Machine-learning estimates, not calculations

Within surrogate r²SCAN, Crᵢ diffusion in zinc-blende CdTe (charge state +1) is found to have a migration barrier of 0.52 eV. The complex formed by Cl at an interstitial site and Bi on a lattice site (Clᵢ–Bi_Si) in c-Si was studied in ML-HSE06, where its pair binding energy (energy released on pairing) for neutral defects equals 0.58 eV. Within ML-HSE06, the complex formed by N at an interstitial site and Cl at an interstitial site (Nᵢ–Clᵢ) in wurtzite BeO [P6₃mc, #186] is found to have a pair binding energy (energy released on pairing) for Clᵢ′ + Nᵢ′ -> (Clᵢ-Nᵢ)′′ of 0.84 eV. The complex formed by Te substituting for O and Si substituting for O (Te_O–Si_O) in monoclinic ZrO₂ was studied in ML-predicted HSE06, where its pair binding energy (energy released on pairing) for Si_O•••• + Te_O× -> (Si_O-Te_O)•••• equals 1.51 eV. The complex formed by Zn substituting for C and Al substituting for C (Zn_C–Al_C) in zinc-blende SiC was studied in ML-HSE06, where its pair binding energy (energy released on pairing) for Al_C′ + Zn_C′ -> (Al_C-Zn_C)′′ equals 0.35 eV. The complex formed by H at an interstitial site and Se substituting for O (Hᵢ–Se_O) in baddeleyite-type HfO₂ was studied in ML-predicted HSE06, where its pair binding energy (energy released on pairing) for Se_O× + Hᵢ• -> (Se_O-Hᵢ)• equals 0.35 eV. The complex formed by K at an interstitial site and an O vacancy (Kᵢ–V_O) in alpha-quartz SiO₂ was studied in ML-predicted HSE06, where its pair binding energy (energy released on pairing) for V_O× + Kᵢ× -> (V_O-Kᵢ)× equals 1.57 eV. Within ML-HSE06, the complex formed by Zr substituting for Hf and Fe substituting for Si (Zr_Hf–Fe_Si) in zircon-type HfSiO₄ is found to have a pair binding energy (energy released on pairing) for neutral defects of 0.2 eV. Within ML-HSE06, O on Se's site next to interstitial Ni in 2H-WSe2 [P63/mmc] (remark: shallow levels aren't counted) is found to have a (0/+) thermodynamic transition level above the valence band edge of 0.74 eV. Cu on Ga's site next to a vacancy of Ga in CuAu-I ordered InGaAs2 [P-4m2] (an ordered alloy) was studied in ML-estimated HSE06, where its pair binding energy (energy released on pairing) for Cu_Ga× + V_Ga′ + h⁺ -> (Cu_Ga-V_Ga)× equals 0.6 eV. Within surrogate HSE06, Sb migration by the interstitial mechanism in ZnS [F-43m] (zinc-blende, charge +3) is found to have a migration barrier of 1.26 eV. Within ML-estimated HSE06, the complex formed by Te substituting for O and Si substituting for La (Te_O–Si_La) in hexagonal La₂O₃ is found to have a pair binding energy (energy released on pairing) for neutral defects of 1.31 eV. C on Ga's site next to Ca on Ga's site in wurtzite GaN [P63mc] was studied in ML-estimated HSE06 (remark: shallow levels aren't counted), where its (0/+) thermodynamic transition level above the valence band edge equals 0.83 eV. Within ML-HSE06, N on O's site next to O on Zn's site in wurtzite ZnO [P63mc] is found to have a pair binding energy (energy released on pairing) for N_O× + O_Zn• -> (N_O-O_Zn)• of 2.85 eV. Within ML-HSE06, the complex formed by Zn substituting for Si and Al substituting for Si (Zn_Si–Al_Si) in sinoite (Si₂N₂O) (remark: shallow levels aren't counted) is found to have a (-/0) thermodynamic transition level above the valence band edge of 1.01 eV. Within ML-estimated HSE06, the complex formed by Te substituting for O and C substituting for O (Te_O–C_O) in bixbyite In₂O₃ [Ia3̄, #206] is found to have a pair binding energy (energy released on pairing) for C_O•• + Te_O× + 2 e⁻ -> (C_O-Te_O)× of 0.92 eV. Within ML-estimated r²SCAN, Li migration by the vacancy mechanism in TiSi2 [Fddd] (C54, on Ti's site, paired with a vacancy of Ti) is found to have a migration barrier of 3.4 eV. The complex formed by Cl at an interstitial site and S substituting for O (Clᵢ–S_O) in ZrSiO₄ [I4₁/amd, #141] was studied in ML-predicted HSE06 (remark: shallow levels aren't counted), where its (0/+) thermodynamic transition level above the valence band edge equals 3.49 eV. The complex formed by La substituting for Hf and Ge substituting for Zr (La_Hf–Ge_Zr) in ordered Hf₀.₅Zr₀.₅O₂ [Pc, #7] (modeled as an ordered alloy) was studied in ML-estimated HSE06, where its pair binding energy (energy released on pairing) for Ge_Zr× + La_Hf× -> (Ge_Zr-La_Hf)× equals 0.67 eV. Pᵢ diffusion in zinc-blende GaSb (charge state -1) was studied in ML-HSE06, where its migration barrier equals 0.84 eV. Within surrogate HSE06, the complex formed by a Sn vacancy and S substituting for O (V_Sn–S_O) in rutile SnO₂ is found to have a pair binding energy (energy released on pairing) for S_O•••• + V_Sn× + h⁺ -> (S_O-V_Sn)••••• of 7.88 eV. The complex formed by Li substituting for In and La substituting for In (Li_In–La_In) in zinc-blende InP [F4̄3m, #216] was studied in surrogate HSE06, where its pair binding energy (energy released on pairing) for neutral defects equals 0.35 eV. Within ML-predicted HSE06, the complex formed by N at an interstitial site and Re substituting for Mo (Nᵢ–Re_Mo) in molybdenite (MoS₂) [P6₃/mmc, #194] (remark: shallow levels aren't counted) is found to have a (+/2+) thermodynamic transition level above the valence band edge of 0.04 eV. The complex formed by H at an interstitial site and Fe at an interstitial site (Hᵢ–Feᵢ) in InGaZnO₄ [P2/m, #10] (modeled as an ordered alloy) was studied in estimated HSE06, where its pair binding energy (energy released on pairing) for neutral defects equals 0.35 eV. Within surrogate HSE06, interstitial Be next to interstitial F in C [Fd-3m] is found to have a pair binding energy (energy released on pairing) for Beᵢ× + Fᵢ′ -> (Beᵢ-Fᵢ)′ of 0.76 eV. The complex formed by Y substituting for Al and W substituting for Al (Y_Al–W_Al) in w-AlN was studied in ML-estimated HSE06, where its pair binding energy (energy released on pairing) for Fermi energy at mid-gap equals 0.19 eV. K on B's site next to Zn on B's site in cubic BAs [F-43m] was studied in ML-estimated HSE06 (remark: shallow levels aren't counted), where its (3-/2-) thermodynamic transition level above the valence band edge equals 1.8 eV. Within estimated HSE06, the complex formed by H at an interstitial site and P substituting for B (Hᵢ–P_B) in h-BN is found to have a pair binding energy (energy released on pairing) for P_B•• + Hᵢ′ -> (P_B-Hᵢ)• of 4.25 eV. The complex formed by O substituting for S and Ca substituting for W (O_S–Ca_W) in 2H-WS₂ was studied in ML-estimated HSE06, where its pair binding energy (energy released on pairing) for Fermi energy at mid-gap equals 0.8 eV. The complex formed by Mn substituting for Ga and As substituting for O (Mn_Ga–As_O) in beta-Ga₂O₃ [C2/m, #12] was studied in surrogate HSE06, where its pair binding energy (energy released on pairing) for As_O′ + Mn_Ga′ -> (As_O-Mn_Ga)′′ equals -0.42 eV. Ti-vacancy-assisted migration of Ti-site Nb in rock-salt TiC was studied in surrogate r²SCAN, where its migration barrier equals 5.61 eV. Within ML-estimated HSE06, the complex formed by N substituting for As and C substituting for Al (N_As–C_Al) in zinc-blende AlAs [F4̄3m, #216] is found to have a pair binding energy (energy released on pairing) for C_Al′ + N_As× -> (C_Al-N_As)′ of 0.71 eV.